Surrogate-model predictions for known or invented materials.

Al0.25Ga0.75As/Al0.1875Ga0.8125Sb on GaAs(001) | ML-HSE06+SOC (remark: this method failed a lab check) | valence band offset ΔE_v (positive if lower in Al0.1875Ga0.8125Sb): -1.21 eV
CdTe0.375S0.625/Mg0.625Hg0.375Se, (001) orientation, at the in-plane lattice constant of ZnTe | ML-HSE06+SOC (remark: this method failed a lab check) | valence band offset ΔE_v (positive if lower in Hg0.375Mg0.625Se): 0.47 eV
ZnSe0.8125S0.1875/InAs, (001) orientation, at the in-plane lattice constant of GaAs | ML-HSE06+SOC (remark: this method failed a lab check) | valence band offset ΔE_v (positive if lower in InAs): -1.26 eV
Ga0.5625In0.4375P/In0.5Al0.3125Ga0.1875P, (001) orientation, at the in-plane lattice constant of AlAs | ML-HSE06+SOC (remark: this method failed a lab check) | valence band offset ΔE_v (positive if lower in In0.5Al0.3125Ga0.1875P): 0.19 eV
In0.1875Ga0.8125As0.9375Sb0.0625/GaSb0.25As0.75, (001) orientation, at the in-plane lattice constant of GaAs | ML-HSE06+SOC (remark: this method failed a lab check) | valence band offset ΔE_v (positive if lower in GaAs0.75Sb0.25): -0.19 eV
Al0.25Ga0.75As0.875Sb0.125/MgS, (001) orientation, at the in-plane lattice constant of GaAs | ML-HSE06+SOC (remark: this method failed a lab check) | valence band offset ΔE_v (positive if lower in MgS): 2.54 eV
Sn/Al0.25Ga0.75As0.25Sb0.75 on AlAs0.55Sb0.45(110) | ML-HSE06+SOC (remark: this method failed a lab check) | valence band offset ΔE_v (positive if lower in Al0.25Ga0.75As0.25Sb0.75): 0.09 eV
Ga0.0625In0.9375As/GaP, (001) orientation, at the in-plane lattice constant of In0.0625Ga0.9375P | ML-HSE06+SOC (remark: this method failed a lab check) | valence band offset ΔE_v (positive if lower in GaP): 0.97 eV
Zn0.5625Cd0.4375Se/In0.25Al0.75As0.4375Sb0.5625 on InP(110) | ML-HSE06+SOC (remark: this method failed a lab check) | valence band offset ΔE_v (positive if lower in In0.25Al0.75As0.4375Sb0.5625): -1.25 eV
Zn0.125Cd0.875Se0.875Te0.125/GaSb, (001) orientation, at the in-plane lattice constant of GaSb | ML-HSE06+SOC (remark: this method failed a lab check) | valence band offset ΔE_v (positive if lower in GaSb): -1.25 eV
InP0.6875As0.3125/AlP0.0625As0.9375, (001) orientation, at the in-plane lattice constant of GaAs | ML-HSE06+SOC (remark: this method failed a lab check) | valence band offset ΔE_v (positive if lower in AlAs0.9375P0.0625): 0.51 eV
Ga0.5625In0.4375As/Al0.3125Ga0.6875P0.125Sb0.875, (001) orientation, at the in-plane lattice constant of InP | ML-HSE06+SOC (remark: this method failed a lab check) | valence band offset ΔE_v (positive if lower in Al0.3125Ga0.6875P0.125Sb0.875): -0.55 eV
In0.5Ga0.5As/Al0.375Ga0.625Sb on InP(001) | ML-HSE06+SOC (remark: this method failed a lab check) | valence band offset ΔE_v (positive if lower in Al0.375Ga0.625Sb): -0.69 eV
AlP0.0625As0.9375/Ge0.75Si0.25, (110) orientation, at the in-plane lattice constant of Si | ML-HSE06+SOC (remark: this method failed a lab check) | valence band offset ΔE_v (positive if lower in Si0.25Ge0.75): -1.02 eV
ZnTe0.0625Se0.9375/Ga0.375Al0.625As0.875Sb0.125, (001) orientation, at the in-plane lattice constant of Si | ML-HSE06+SOC (remark: this method failed a lab check) | valence band offset ΔE_v (positive if lower in Ga0.375Al0.625As0.875Sb0.125): -0.75 eV
GaSb0.4375As0.5625/Ga0.6875Al0.3125As, (001) orientation, at the in-plane lattice constant of AlP | ML-HSE06+SOC (remark: this method failed a lab check) | valence band offset ΔE_v (positive if lower in Al0.3125Ga0.6875As): 0.84 eV
In0.9375Ga0.0625As0.125P0.875/In0.125Al0.5625Ga0.3125As0.4375Sb0.5625 on In0.75Ga0.25P(001) | ML-HSE06+SOC (remark: this method failed a lab check) | valence band offset ΔE_v (positive if lower in In0.125Al0.5625Ga0.3125As0.4375Sb0.5625): -0.71 eV
Ga0.4375Al0.5625Sb/InP0.1875As0.8125, (110) orientation, at the in-plane lattice constant of InP | ML-HSE06+SOC (remark: this method failed a lab check) | valence band offset ΔE_v (positive if lower in InAs0.8125P0.1875): 0.60 eV
Ga0.625In0.375N/AlN, (0001) orientation, at the in-plane lattice constant of AlN | ML-HSE06+SOC (remark: this method failed a lab check) | valence band offset ΔE_v (positive if lower in AlN): 1.25 eV
In0.1875Al0.1875Ga0.625N/Al0.625In0.375N, (0001) orientation, at the in-plane lattice constant of Al0.4375Ga0.5625N | ML-HSE06+SOC (remark: this method failed a lab check) | valence band offset ΔE_v (positive if lower in In0.375Al0.625N): 0.01 eV
GaSb0.25As0.75/In0.0625Al0.9375As0.125P0.875, (001) orientation, at the in-plane lattice constant of GaAs | ML-HSE06+SOC (remark: this method failed a lab check) | valence band offset ΔE_v (positive if lower in In0.0625Al0.9375As0.125P0.875): 1.23 eV
GaAs0.4375Sb0.5625/In0.375Al0.625As on GaAs(110) | ML-HSE06+SOC (remark: this method failed a lab check) | valence band offset ΔE_v (positive if lower in In0.375Al0.625As): 0.90 eV
In0.3125Al0.3125Ga0.375P/Al0.75Ga0.25As0.875P0.125, (001) orientation, at the in-plane lattice constant of AlAs0.625P0.375 | ML-HSE06+SOC (remark: this method failed a lab check) | valence band offset ΔE_v (positive if lower in Al0.75Ga0.25As0.875P0.125): -0.21 eV
GaP0.1875As0.8125/Ga0.75In0.25P, (110) orientation, at the in-plane lattice constant of Al0.375Ga0.625As0.75P0.25 | ML-HSE06+SOC (remark: this method failed a lab check) | valence band offset ΔE_v (positive if lower in In0.25Ga0.75P): 0.38 eV